# Properties predicted by machine learning for known or invented materials (not calculations)

formula & functional & remark & n-type Schottky barrier height [eV] \\
\hline
1T'-MoTe$_2$(001)/cubic CdSe(110) interface & ML-r2SCAN+rVV10 with HSE06 band edges & this method failed a lab check & 0.2 \\